Surrogate-model predictions

surrogate HSE predicts that a vacancy of La next to a vacancy of La in rhombohedral LaAlO3 (space group R-3c) has a binding energy (positive if they attract) (v_La(-1) + v_La(-1) → v_La–v_La(-2)) of 1.17 eV.
estimated HSE gives the complex formed by an aluminum-on-gallium substitution and a phosphorus-on-indium substitution in indium gallium zinc oxide (InGaZnO4) (space group P2/m, no. 10) (long-range-ordered alloy) a binding energy (positive if they attract) (Al_Ga(0) + P_In(+2) → Al_Ga–P_In(+2)) of 0.08 eV.
ML-HSE gives Al on Ga's site next to In on Ga's site in zinc-blende GaAs (space group F-43m) a binding energy (positive if they attract) (Al_Ga(0) + In_Ga(0) → Al_Ga–In_Ga(0)) of -0.01 eV.
ML-HSE predicts that the complex formed by an indium-on-gallium substitution and an interstitial potassium atom in β-gallium sesquioxide has a binding energy (positive if they attract) (Fermi level at the conduction band's bottom) of 0.06 eV.
estimated HSE gives the complex formed by a beryllium-on-titanium substitution and an interstitial fluorine atom in tetragonal strontium titanium trioxide (space group I4/mcm, no. 140) a binding energy (positive if they attract) (Be_Ti(-2) + F_i(-1) → Be_Ti–F_i(-3)) of 0.2 eV.
ML-HSE gives the complex formed by an arsenic-on-nitrogen substitution and a carbon-on-nitrogen substitution in β-trisilicon tetranitride a binding energy (positive if they attract) (Fermi level at the valence band's top) of 0.73 eV.
ML-HSE predicts that the complex formed by a calcium-on-boron substitution and an oxygen-on-nitrogen substitution in h-boron nitride (space group P63/mmc, no. 194) has a binding energy (positive if they attract) (Ca_B(0) + O_N(+1) → Ca_B–O_N(+1)) of 2.53 eV.
estimated HSE gives the complex formed by a carbon-on-oxygen substitution and a gallium-on-magnesium substitution in rock-salt magnesium monoxide a binding energy (positive if they attract) (Fermi level at the conduction band's bottom) of 0.58 eV.
surrogate HSE gives the complex formed by a copper-on-zinc substitution and a selenium-on-oxygen substitution in wurtzite zinc monoxide (space group P63mc, no. 186) a binding energy (positive if they attract) (Cu_Zn(+1) + Se_O(+1) → Cu_Zn–Se_O(+2)) of 0.72 eV.
ML-estimated HSE predicts that the complex formed by a copper-on-hafnium substitution and a phosphorus-on-hafnium substitution in hafnium zirconate (HfZrO4) (space group Pc, no. 7) (long-range-ordered alloy) has a binding energy (positive if they attract) (Cu_Hf(-3) + P_Hf(-3) → Cu_Hf–P_Hf(-6)) of -0.49 eV.
surrogate HSE predicts that the complex formed by a chlorine-on-nitrogen substitution and an interstitial iron atom in wurtzite aluminium nitride (space group P63mc, no. 186) has a binding energy (positive if they attract) (between neutral defects) of 0.6 eV.
estimated HSE predicts that the complex formed by an iron-on-silicon substitution and an interstitial nitrogen atom in quartz (silicon(IV) oxide) (space group P3221, no. 154) has a binding energy (positive if they attract) (between neutral defects) of 2.44 eV.
ML-predicted HSE gives Cd on Al's site next to interstitial Na in theta-Al2O3 (space group C2/m) a binding energy (positive if they attract) (Fermi level at the valence band's top) of -0.16 eV.
estimated HSE gives the complex formed by a barium-on-gallium substitution and a tantalum-on-gallium substitution in hexagonal gallium mononitride a binding energy (positive if they attract) (Ba_Ga(0) + Ta_Ga(+2) → Ba_Ga–Ta_Ga(+2)) of 0.5 eV.
surrogate HSE gives the complex formed by a nitrogen-on-oxygen antisite defect and an interstitial manganese atom in sinoite (disilicon dinitride oxide) a binding energy (positive if they attract) (between neutral defects) of 3.45 eV.
ML-HSE predicts that the complex formed by fluorine on a lattice site and germanium on a lattice site in cubic diamond (carbon) has a binding energy (positive if they attract) (Fermi level at the conduction band's bottom) of 3.34 eV.